Machine-learning estimates, not calculations

| Crystal | Method | Remark | Work of separation [J/m²] |
|---|---|---|---|
| P63/mmc WB2(10-12) on Fm-3m NdSe(100) | ML-predicted r2SCAN+rVV10 | - | 2.1 |
| bcc Nb (100) with a cubic Laves phase PrPt2 (110) overlayer | ML-predicted r2SCAN+rVV10 | - | 4.04 |
| Fm-3m Ag(110) on I4/mcm Nb5Si3(110) | ML-predicted r2SCAN+rVV10 | - | 2.74 |
| orthorhombic YAlO3 (110) with a hexagonal TiB2 (0001) overlayer | ML-predicted r2SCAN+rVV10 | this method failed a lab check: work of separation | 2.6 |